Rough figures, taken from calculations and perturbed at random.

Approximate PBE0 | N on O's site next to P on Si's site in alpha-quartz SiO2 (P3221) | pairing energy (> 0 is attractive) for N(O) (q = 0) + P(Si) (q = +1) ⇌ (N(O)-P(Si)) (q = +1) | about 0.27 eV
Approximate HSE06 migration barrier within the (0 0 1) plane for Ca hopping between interstitial positions in bulk 2H-WSe₂ (q=+2) (remark: r2SCAN's barrier changed by -0.26 eV from the smaller supercell to the larger, so it may not be converged in the cell's size): 1.12 eV.
Property: ΔEv (film relative to the substrate); system: P-4m2 Ga2AsP(112) [zincblende (110)] on R3m MoS2(0001); approximate r2SCAN+rVV10 with HSE06 band edges value: -0.2 eV.
The approximate r2SCAN data give the relative energy (substituting for P in atomic layer 3 of In₀.₅Ga₀.₅P, vs. main interface site) for Bi incorporated on the P sublattice at the In₀.₅Al₀.₅P-on-In₀.₅Ga₀.₅P(001) interface (1.55×10¹⁴ cm⁻²) as about 0.00 eV.
Approximate r2SCAN+rVV10 predicts the work of separation W_sep for SiC₂N₄(110) on top of indium antimonide (110) to be about -0.61 J m-2.
Modelling a W-for-Hf substitution (WHf) in monoclinic ordered Hf₀.₅Zr₀.₅O₂ (Pc, chemically ordered alloy) with approximate HSE06, one finds that the donor ionization energy (0/+1) is about 2.0 eV.
The approximate r2SCAN pairing energy (> 0 is attractive) for V(Al) (q = 0) + Hᵢ (q = +1) ⇌ (V(Al)-Hᵢ) (q = +1) for a pair made of an interstitial H atom and an Al vacancy (Hᵢ–V(Al)) in B3 AlAs (remark: v_Al–H_i can rearrange into a lower defect; v_Al can rearrange into a lower defect) is 1.15 eV.
[approximate r2SCAN+rVV10 with HSE06 band edges] The ΔEc (film relative to the substrate) for a sodium bromide (100)/indium phosphide (100) stack is about 0.7 eV.
For a system consisting of monolayer WSi2N4 on NbS2, the approximate r2SCAN+rVV10 rigid work of separation is about 0.26 J m-2.
